Estimates, from a fitted model

Columns: ML-estimated formation energy [eV/atom]; ML-estimated atomic volume [Å^3]; ML-estimated bulk modulus [gigapascals]; ML-estimated thermal conductivity [W/(m K)]
RbCaN is -0.48 23.1 40 2.51
Ba₂Pr₃Te₆Br₃O₁₇ is -2.15 18.26 50 0.93
YB₃ is -0.62 11.28 160 35.6
Li₃CoF₆ is -2.78 9.95 54 2.67
I₃N is 0.35 36.8 8 1.11
Al₄SiO₄ is -2.48 13.71 110 7.2
MgCO₂ is -2.07 10.59 90 9.6
Ga₈GeTe₉Se is -0.51 29.3 36 1.52